ML-r2SCAN gives RbSb₃Ti₅ (P6₃/mcm, No. 193) a vibrational Helmholtz free energy at 200 K of 6.0 meV atom⁻¹.
ML-r2SCAN predicts that K5Zr2F13 (C2/m) has a vibrational Helmholtz free energy at 200 K of 24.7 meV atom⁻¹.
ML-r2SCAN+rVV10 predicts that SSe₂Sn₃ (Pnma, No. 62) has a vibrational Helmholtz free energy at 200 K of -13.3 meV atom⁻¹.
ML-r2SCAN gives O₉Si₄Sr (P321, No. 150) a vibrational Helmholtz free energy at 200 K of 90.9 meV atom⁻¹.
ML-r2SCAN+rVV10 predicts that Ag₂RaSe₂SnTe₂ (C2, No. 5) has a vibrational Helmholtz free energy at 200 K of -28.4 meV atom⁻¹.
ML-r2SCAN+rVV10 gives CuLiS₄Ta₂ (P2₁/m, No. 11) a vibrational Helmholtz free energy at 200 K of 30.0 meV atom⁻¹.
ML-r2SCAN predicts that LiNiO₄P (Pna2₁, No. 33) has a vibrational Helmholtz free energy at 200 K of 81.8 meV atom⁻¹.
ML-r2SCAN+rVV10 gives PPd₂Te₂ (P6₃/mmc, No. 194) a vibrational Helmholtz free energy at 200 K of -2.1 meV atom⁻¹.
ML-r2SCAN predicts that B₈Cr₂PtS₁₀Ti₁₀ (P1, No. 1) has a vibrational Helmholtz free energy at 200 K of 55.6 meV atom⁻¹.
ML-r2SCAN gives Ce₃FeInS₇ (P6₃, No. 173) a vibrational Helmholtz free energy at 200 K of 8.5 meV atom⁻¹.
ML-r2SCAN+U predicts that Y6Ta2Mn2CuO20 (Pm) has a vibrational Helmholtz free energy at 200 K of 55.8 meV atom⁻¹.
ML-r2SCAN+rVV10 gives Bi₄CuSrY₅ (C2/m, No. 12) a vibrational Helmholtz free energy at 200 K of -18.7 meV atom⁻¹.
ML-r2SCAN predicts that B₂CaO₅Sr (P2₁/c, No. 14) has a vibrational Helmholtz free energy at 200 K of 85.6 meV atom⁻¹.
ML-r2SCAN predicts that As₄O₇Sn (Pmn2₁, No. 31) has a vibrational Helmholtz free energy at 200 K of 43.8 meV atom⁻¹.
ML-r2SCAN predicts that Ag₃EuNaS₁₃SiU₃ (P2₁, No. 4) has a vibrational Helmholtz free energy at 200 K of 8.0 meV atom⁻¹.
ML-r2SCAN+U gives Ba₂FeO₆Ta (P2₁/c, No. 14) a vibrational Helmholtz free energy at 200 K of 40.1 meV atom⁻¹.
ML-r2SCAN+rVV10 predicts that Ba₆Sb₅Sn₂Zn (I4̄, No. 82) has a vibrational Helmholtz free energy at 200 K of -29.6 meV atom⁻¹.
ML-r2SCAN predicts that BaPo2O6 (Cmcm) has a vibrational Helmholtz free energy at 200 K of 36.9 meV atom⁻¹.
ML-r2SCAN+U predicts that F₆PtZn (R3̄, No. 148) has a vibrational Helmholtz free energy at 200 K of 41.1 meV atom⁻¹.
ML-r2SCAN+rVV10 gives Ga4SbAs3 (P-43m) a vibrational Helmholtz free energy at 200 K of 8.0 meV atom⁻¹.
ML-r2SCAN predicts that AuO₁₃PdSr₃Ti₅ (R3̄c, No. 167) has a vibrational Helmholtz free energy at 200 K of 45.9 meV atom⁻¹.
ML-r2SCAN gives AlTa4Te8 (F-43m) a vibrational Helmholtz free energy at 200 K of -4.7 meV atom⁻¹.
ML-r2SCAN gives CaCs₆F₂₀SnTe₂ (P1̄, No. 2) a vibrational Helmholtz free energy at 200 K of 11.6 meV atom⁻¹.
ML-r2SCAN gives VIrF6 (C2/m) a vibrational Helmholtz free energy at 200 K of 45.0 meV atom⁻¹.